Estimates from a network trained on simulations (not first-principles results).

We ran ML-r2SCAN+rVV10 with HSE06 band edges on R-3m Bi2Te3(0001) on Pnma GeS(001) and found that its band offset VBM(Bi2Te3) − VBM(GeS) is -0.36 eV.

We ran ML-r2SCAN+rVV10 with HSE06 band edges on Fddd RuGa2(001) on P-3m1 MgO2H2(0001) and found that its band offset VBM(RuGa2) − VBM(MgO2H2) is 2.26 eV.

We ran ML-r2SCAN+rVV10 with HSE06 band edges on I41/a SrMoO4(001) on P4/nmm LaOF(101), fit 2 and found that its band offset VBM(SrMoO4) − VBM(LaOF) is -1.20 eV.

We ran ML-r2SCAN+rVV10 with HSE06 band edges on Pmn21 Cu2ZnSiS4(010) on Fm-3m CeO2(111) and found that its band offset VBM(Cu2ZnSiS4) − VBM(CeO2) is 1.84 eV.

We ran ML-r2SCAN+rVV10 with HSE06 band edges on Fm-3m CaF2(111) on P63mc ScN(11-20), fit 2 and found that its band offset VBM(CaF2) − VBM(ScN) is -5.26 eV.

We ran ML-r2SCAN+rVV10 with HSE06 band edges on I4/mmm Bi2O2Se(101) on F-43m InP(100) and found that its band offset VBM(Bi2O2Se) − VBM(InP) is -0.58 eV.

When R-3m SrCN2(01-12) on R-3m KHoS2(0001) is calculated with ML-r2SCAN+rVV10 with HSE06 band edges (remark: 4f levels left out), the band offset VBM(SrCN2) − VBM(KHoS2) is -1.99 eV.

We ran ML-r2SCAN+rVV10 with HSE06 band edges on P41212 SiO2(001) on Pa-3 RuS2(100) and found that its band offset VBM(SiO2) − VBM(RuS2) is -2.63 eV.

When Pnma SrY2O4(100) on R-3 BaSnF6(11-20) is calculated with ML-r2SCAN+rVV10 with HSE06 band edges, the band offset VBM(SrY2O4) − VBM(BaSnF6) is 4.94 eV.

When Fm-3m ZrO2(111) on P21/m V2O5(001) is calculated with ML-r2SCAN+rVV10 with HSE06 band edges, the band offset VBM(ZrO2) − VBM(V2O5) is 1.89 eV.

When Fm-3m NaCl(100) on P21/c La2Si2O7(011) is calculated with ML-r2SCAN+rVV10 with HSE06 band edges, the band offset VBM(NaCl) − VBM(La2Si2O7) is -0.74 eV.

When F-43m LiZnN(110) on R-3m RbHoSe2(10-14) is calculated with ML-r2SCAN+rVV10 with HSE06 band edges (remark: 4f levels left out), the band offset VBM(LiZnN) − VBM(RbHoSe2) is 0.39 eV.

We ran ML-r2SCAN+rVV10 with HSE06 band edges on I4/mmm Ca4As2O(001) on I-42d CaGeN2(001) and found that its band offset VBM(Ca4As2O) − VBM(CaGeN2) is 1.24 eV.

When Pnma YScO3(100) on Fdd2 Au2O3(010) is calculated with ML-r2SCAN+rVV10 with HSE06 band edges, the band offset VBM(YScO3) − VBM(Au2O3) is -0.64 eV.

When F-43m InSb(110) on Immm Na2PtO2(001) is calculated with ML-r2SCAN+rVV10 with HSE06 band edges, the band offset VBM(InSb) − VBM(Na2PtO2) is 0.51 eV.

When Fm-3m NaF(100) on I-4 ZnGa2S4(100) is calculated with ML-r2SCAN+rVV10 with HSE06 band edges, the band offset VBM(NaF) − VBM(ZnGa2S4) is -0.49 eV.

When Pm-3m Na3OCl(110) on P42/mnm SnO2(100) is calculated with ML-r2SCAN+rVV10 with HSE06 band edges, the band offset VBM(Na3OCl) − VBM(SnO2) is 2.76 eV.

When P4/nmm SnO(001) on Pnma YF3(010) is calculated with ML-r2SCAN+rVV10 with HSE06 band edges, the band offset VBM(SnO) − VBM(YF3) is 6.23 eV.

We ran ML-r2SCAN+rVV10 with HSE06 band edges on Pm-3m KTaO3(110) on P3221 SiO2(01-11) and found that its band offset VBM(KTaO3) − VBM(SiO2) is 0.99 eV.

When R-3m Sb2Te2Se(0001) on I-42d AgGaSe2(103) is calculated with ML-r2SCAN+rVV10 with HSE06 band edges, the band offset VBM(Sb2Te2Se) − VBM(AgGaSe2) is 0.67 eV.

When R-3m NaN3(01-12) on P21/m Zn3Mo2O9(001) is calculated with ML-r2SCAN+rVV10 with HSE06 band edges, the band offset VBM(NaN3) − VBM(Zn3Mo2O9) is 0.70 eV.

We ran ML-r2SCAN+rVV10 with HSE06 band edges on P63mc ZnO(11-20) on Fm-3m KF(100) and found that its band offset VBM(ZnO) − VBM(KF) is 3.37 eV.

We ran ML-r2SCAN+rVV10 with HSE06 band edges on Fm-3m KF(100) on P42/mnm TiO2(100) and found that its band offset VBM(KF) − VBM(TiO2) is 0.19 eV.

When Pmc21 AlInN2(010) [wurtzite (10-10)] on P42/mbc SeO2(100) is calculated with ML-r2SCAN+rVV10 with HSE06 band edges, the band offset VBM(AlInN2) − VBM(SeO2) is 1.76 eV.